# Machine-learning estimates for possibly hypothetical materials (not simulated directly)

Calculations on a neutral vacancy on the gallium sublattice in Ga2IrTi (Fm-3m) (under gallium-rich conditions) with ML-r2SCAN yield a defect formation enthalpy ΔHf of -0.36 eV.